Estimated by a model fitted to DFT

surrogate r²SCAN+rVV10 run on Pnma Ru2Si (100)/Immm LiC (101) (remark: this method failed a lab check: work of separation) finished: work of separation = 2.15 J/m²
surrogate r²SCAN+rVV10 run on Pbcm TlF (100)/I41/a CaMoO4 (001) finished: work of separation = 0.38 J/m²
surrogate r²SCAN+rVV10 run on Fm-3m HfB12 (110)/Fm-3m CoSi2 (110) finished: work of separation = 4.22 J/m²
surrogate r²SCAN+rVV10 run on P63/mmc Ti2InN (10-10)/I4/mmm TiH2 (112) finished: work of separation = 1.4 J/m²